| Crystal | Method | Remark | Threshold shift [V] |
|---|---|---|---|
| amorphous SiO2/HfO2 with a mixed-oxide dipole layer (75% Ca, 25% Ba) | ML-DFT-r2SCAN | a learned potential made the glass; this method failed a lab check; the HfO2 is largely crystalline | -1.05 |
| amorphous SiO2/HfO2 with a mixed-oxide dipole layer (75% Sr, 25% U) | ML-DFT-r2SCAN | a learned potential made the glass; this method failed a lab check; the HfO2 is largely crystalline | -0.75 |